Estimates, from a fitted model

# ML-estimated conduction-band effective mass [m₀]; ML-estimated band-gap energy [eV]; ML-estimated Debye characteristic temperature [K]; ML-estimated enthalpy of formation [eV per atom]
CN6Ta3 0.69, 2.16, 384, -0.80
Fe2S3 1.71, 0.82, 376, -0.54
As0.1Si0.9 0.332, 1.03, 524, -0.06
Ni0.96Sn0.04S1.96 1.58, 0.48, 409, -0.42
Mg0.3Ba0.7Te 0.449, 2.62, 173, -1.73
Sm0.06Ho1.94S3 0.74, 2.57, 286, -2.35
FeO4TlZn 0.71, 1.76, 373, -1.42
GaInMg3O6 0.333, 4.42, 548, -2.63
cubic Cd1.45In1.045Lu0.055Sn0.45O4 (space group Fd-3m, no. 227) 0.210, 2.88, 360, -1.72
Mg1.98Co0.02Ge 0.290, 0.69, 480, -0.36
Hg3N2 0.181, 0.90, 140, 0.44
As2Eu2Se5 0.65, 1.26, 189, -1.10
Cr2Te4Zn 0.308, 0.61, 216, -0.47
GaInO6Sr3 0.383, 3.68, 377, -2.67
Cu1.15Rh1.7Sn0.105Ti0.045O4 1.99, 1.18, 362, -0.99
NiIr2O4 1.47, 1.47, 312, -0.89